Learned estimates of DFT results for possibly hypothetical materials (not simulated directly)

Compound, Symmetry, Case, Method, Remark, Result
Er(10-11)/Y2GeO5(10-1) Schottky contact, -, -, ML-r²SCAN+rVV10 with HSE06 band edges, this method failed a lab check; 4f levels left out, electron barrier 0.92 eV
Ir3MgB, No. 189, -, "ML-r²SCAN, from the Fermi surface", -, mean plasma frequency 3.85 eV
C14H12N4O4, No. 2, -, ML-HSE06, -, estimated band gap 3.09 eV
IrGe on GaN(0001), -, -, ML-r²SCAN with HSE06 band edges, this method failed a lab check, electron barrier 1.27 eV
"SiGe (Ge content 28.125%)/Si0.71875Ge0.15625Sn0.125 heterojunction, coherently strained to (110)-oriented Si0.75Ge0.25", -, -, ML-HSE06+SOC, this method failed a lab check, hole barrier from the first layer into the second -0.35 eV
TlKCO3, No. 15, "oxygen vacancy (V_O), in the growth that favours it most", ML-r²SCAN with HSE06 band edges, further charges may be stable, formation energy with Fermi level in mid gap 1.61 eV
AlClF2, No. 130, -, ML-r2SCAN, -, mean electron effective mass 0.53 m_e
ScGe2(010) on an orthorhombic WO3(100) substrate, -, -, ML-r²SCAN+rVV10, this method failed a lab check, work of separation 2.15 J/m²